Surrogate-model predictions

Fm-3m Ni(110) on Pbca ZnAs(100) by surrogate r2SCAN+rVV10 (remark: this method failed a lab check: work of separation) -> ideal work of separation 2.9 J/m2
δ-Ni2Si(001) on orthorhombic BaAg2(112) by surrogate r2SCAN+rVV10 -> ideal work of separation 2.2 J/m2
TiSi2(111) [Fddd] on cubic AgCl(100) by surrogate r2SCAN+rVV10 (remark: this method failed a lab check: work of separation) -> ideal work of separation 0.9 J/m2
hexagonal Zr(0001) on L10 NbIr(100) by surrogate r2SCAN+rVV10 -> ideal work of separation 5.5 J/m2
trigonal Co2AlSi2(01-11) on Heusler Co2MnGe(100) by surrogate r2SCAN+rVV10 -> ideal work of separation 4.2 J/m2
Pm-3m YMg(111) on Pnma Cr3C(010) by surrogate r2SCAN+rVV10 -> ideal work of separation 3.5 J/m2
monoclinic Nb6C5(11-1) on orthorhombic CuTe(001) by surrogate r2SCAN+rVV10 -> ideal work of separation 1.6 J/m2
α-Ti2Se(100) on hexagonal WC(11-20) by surrogate r2SCAN+rVV10 -> ideal work of separation 4.1 J/m2